La25Mg2Zn3Te20 (Pm) by ML-r2SCAN+rVV10 => colour parameter L* 58.3